Predictions of a model fitted to DFT for known or invented materials (not first-principles results)

| Formula | Functional | Interface energy [J/m2] |
|---|---|---|
| AlN(101̄0)/RhO₂ interface | ML-DFT (r2SCAN) | -2.42 |
| InP(110)/Na interface | ML-DFT (r2SCAN) | -0.63 |
| 4H-SiC(0001)/Sc₃Si₅ interface | ML-DFT (r2SCAN) | 1.32 |
| ZrGe2 on diamond(001) | ML-DFT (r2SCAN) | 3.31 |
| ZrRu2 on Si(001) | ML-DFT (r2SCAN) | -0.26 |
| YGe on AlGaN2(10-10) | ML-DFT (r2SCAN) | 0.86 |
| AlN(0001̄)/TiP interface | ML-DFT (r2SCAN) | 2.13 |
| GaN(0001)/Sc interface | ML-DFT (r2SCAN) | -5.31 |
| Ti2N on Ge(001) | ML-DFT (r2SCAN) | 1.09 |
| CdSe(0001̄)/InBi interface | ML-DFT (r2SCAN) | 0.09 |
| Si(111)/MoN interface, with segregated Ca | ML-DFT (r2SCAN) | -2.99 |
| In₂AsP(110)/Cu₂As interface | ML-DFT (r2SCAN) | 0.45 |
| ScSi on CdZnTe2(110) | ML-DFT (r2SCAN) | 0.13 |
| Ti3Pd5 on H-terminated diamond(110) | ML-DFT (r2SCAN) | 0.67 |
| 4H-SiC(0001̄)/MgCu₂ interface | ML-DFT (r2SCAN) | 1.58 |
| Ca2N on AlP(001) | ML-DFT (r2SCAN) | -0.30 |
| Ge(001)/AuAl₂ interface | ML-DFT (r2SCAN) | 0.94 |
| Sb on CdZnTe2(001) | ML-DFT (r2SCAN) | 0.57 |
| RuO2 on CdSe(0001) | ML-DFT (r2SCAN) | 0.31 |
| β-Ga₂O₃(001)/ReO₃ interface | ML-DFT (r2SCAN) | 1.08 |
| CaSi on GaN(0001) | ML-DFT (r2SCAN) | 0.98 |
| GaN(0001̄)/Ti₃Pt₅ interface | ML-DFT (r2SCAN) | 1.50 |
| AlSb(001)/V₃Pt interface | ML-DFT (r2SCAN) | 0.94 |
| AlN(0001)/VNi₂Ga interface | ML-DFT (r2SCAN) | 2.19 |